Estimates for ideal, clean interfaces

estimated r²SCAN+rVV10 run on hexagonal LaCu₂(0001)/α-Co₂Si(001) finished: separation work = 3.26 J m-2
estimated r²SCAN+rVV10 run on P4/mmm NbRu(110) on F-43m NbFeSb(100) (remark: this method failed a lab check: work of separation) finished: separation work = 3.8 J m-2
estimated r²SCAN+rVV10 run on rock-salt NbN(100)/β-DyH₂(111) finished: separation work = 2.06 J m-2
estimated r²SCAN+rVV10 run on Nb(110) deposited on LaGaO₃(010) (orthorhombic perovskite structure) (remark: this method failed a lab check: a work of adhesion's change between two substrates) finished: ideal work of separation (W_sep) = 3.42 J m-2
estimated r²SCAN+rVV10 run on orthorhombic BaPd(010)/rhombohedral RbTmS₂(10-14) (remark: this method failed a lab check: work of separation) finished: separation work = 0.79 J m-2
estimated r²SCAN+rVV10 run on Ir(001) deposited on ScPO₄(100) (zircon structure) (remark: this method failed a lab check: a work of adhesion's change between two substrates) finished: ideal work of separation (W_sep) = 0.94 J m-2
estimated r²SCAN+rVV10 run on Ti(0001) deposited on TiC(110) (rock salt structure) (remark: this method has passed no lab check, and failed one on pairs that react) finished: ideal work of separation (W_sep) = 5.69 J m-2
estimated r²SCAN+rVV10 run on cubic CoSi(100)/β-Co(111) finished: separation work = 4.05 J m-2
estimated r²SCAN+rVV10 run on tetragonal ZnGa₂Te₄(100)/hexagonal LaSeF(10-10) finished: separation work = 0.31 J m-2
estimated r²SCAN+rVV10 run on monoclinic TaSe₃(10-1)/trigonal Ni₂In₃(01-11) finished: separation work = 0.62 J m-2
estimated r²SCAN+rVV10 run on R-3m RbLaO2(10-14) on Fm-3m SrF2(110) finished: separation work = 0.87 J m-2
estimated r²SCAN+rVV10 run on orthorhombic YGe₃(010)/sodalite-type Ca₄Al₆O₁₃(100) (remark: this method failed a lab check: work of separation) finished: separation work = 1.52 J m-2
estimated r²SCAN+rVV10 run on cubic BaNbO₃(111)/trigonal MgCl₂(0001) (remark: this method failed a lab check: work of separation) finished: separation work = 0.4 J m-2
estimated r²SCAN+rVV10 run on Cmcm VB(001) on Fddd TiSi2(001) finished: separation work = 4.77 J m-2
estimated r²SCAN+rVV10 run on tetragonal Ag₂BaGeS₄(001)/cubic MgTe₂(100) finished: separation work = 0.72 J m-2
estimated r²SCAN+rVV10 run on cubic GaAs(100)/orthorhombic OsP₂(101) finished: separation work = 2 J m-2